osmium(IV) sulfide (OsS$_2$) [Pnma], Cl atom occupying a S lattice site by ML-DD-RSH-CAM (remark: further charges may be stable) -> (0/1−) level relative to the valence band maximum 1.26 eV
CaZn$_2$As$_2$ [P-3m1], Mn atom occupying an As lattice site by ML-HSE06 hybrid DFT (remark: further charges may be stable) -> (0/1−) level relative to the valence band maximum 0.30 eV
radium selenide (RaSe) [Fm-3m], As atom occupying a Se lattice site by ML-r²SCAN+rVV10 with HSE06 band edges (remark: further charges may be stable) -> (0/1−) level relative to the valence band maximum 1.43 eV
CsErCdTe$_3$ [Cmcm], Ta atom occupying an Er lattice site by ML-DD-RSH-CAM (remark: further charges may be stable; 4f levels left out) -> (0/1−) level relative to the valence band maximum 2.15 eV
magnesium telluride (MgTe) [P6$_3$/mmc], Li atom occupying a Mg lattice site by ML-HSE06 hybrid DFT (remark: further charges may be stable) -> (0/1−) level relative to the valence band maximum 0.00 eV
BiAsS4 [I41/acd], Pb on Bi's site by ML-HSE06 hybrid DFT (remark: further charges may be stable) -> (0/1−) level relative to the valence band maximum 0.49 eV
ordered CdTe$_{0.25}$Se$_{0.75}$ [R3m], N atom occupying a Se lattice site by ML-r²SCAN+rVV10 with HSE06 band edges (remark: further charges may be stable) -> (0/1−) level relative to the valence band maximum 0.06 eV
TiSeO3F2 [P21/c], Ti on O's site by ML-HSE06 hybrid DFT (remark: further charges may be stable) -> (0/1−) level relative to the valence band maximum 3.68 eV
SrSnF$_6$ [R-3], F monovacancy by ML-r²SCAN with HSE06 band edges (remark: further charges may be stable) -> (0/1−) level relative to the valence band maximum 5.95 eV
dithallium selenide (Tl$_2$Se) [Fm-3m], N atom occupying a Se lattice site by ML-r²SCAN+rVV10 with HSE06 band edges (remark: further charges may be stable) -> (0/1−) level relative to the valence band maximum 0.09 eV
LaSb$_3$O$_9$ [Cmcm], Ga atom occupying an O lattice site by ML-HSE06 hybrid DFT (remark: further charges may be stable) -> (0/1−) level relative to the valence band maximum 3.28 eV
ZnInAsTe [R3m], Sb atom occupying a Te lattice site by ML-HSE06 hybrid DFT (remark: further charges may be stable) -> (0/1−) level relative to the valence band maximum 0.04 eV
C$_8$H$_8$O$_3$ [P-1], C monovacancy by ML-r²SCAN with HSE06 band edges (remark: further charges may be stable) -> (0/1−) level relative to the valence band maximum 3.27 eV
AcAlN$_2$ [P2$_1$2$_1$2$_1$], N self-interstitial by ML-r²SCAN with HSE06 band edges (remark: further charges may be stable) -> (0/1−) level relative to the valence band maximum 1.50 eV
YVO4 [I41/a], V on Y's site by ML-HSE06 hybrid DFT (remark: further charges may be stable) -> (0/1−) level relative to the valence band maximum 3.19 eV
ordered Ga$_{0.5}$Al$_{0.5}$F$_3$ [R-3], vanadium atom occupying a Ga lattice site by ML-DD-RSH-CAM (remark: further charges may be stable) -> (0/1−) level relative to the valence band maximum 9.30 eV